Estimates for ideal, clean interfaces

crystal	functional	remark	work of separation [J/m²]
LaRh2(110) [Fd-3m] deposited on Zr3Si(110) [P4_2/n]	ML-r2SCAN+rVV10	-	4.34
Pa-3 PdAs2(100) on Im-3m Ta(100)	ML-r2SCAN+rVV10	-	3.88
ZrTe5(010) [Cmcm] deposited on YB4(100) [P4/mbm]	ML-r2SCAN+rVV10	-	1.32
Ti3AlC(110) [Pm-3m] deposited on YCu5(0001) [P6/mmm]	ML-r2SCAN+rVV10	-	3.44
TiSi2(111) [Fddd] deposited on Ba3As2O8(01-12) [R-3m]	ML-r2SCAN+rVV10	this method failed a lab check: work of separation	0.83
Li(110)/baddeleyite-type HfO2(−111)	ML-r2SCAN+rVV10	this method failed a lab check: a work of adhesion's change between two substrates	1.27
Cd(0001)/LiYF4(101)	ML-r2SCAN+rVV10	this method failed a lab check: a work of adhesion's change between two substrates	0.29
Rh2P(111) [Fm-3m] deposited on Y2Si2O7(110) [C2/m]	ML-r2SCAN+rVV10	this method failed a lab check: work of separation	0.98
Rh(111) [Fm-3m] deposited on ZrGe(010) [Pnma]	ML-r2SCAN+rVV10	-	4.18
Li(110) [Im-3m] deposited on TmOI(001) [P4/nmm]	ML-r2SCAN+rVV10	this method failed a lab check: work of separation	0.72
Pm-3m VTc(110) on Cmcm ScGe(001)	ML-r2SCAN+rVV10	-	3.31
R-3m AgInO2(01-12) on P2/c ScNbO4(010)	ML-r2SCAN+rVV10	-	0.93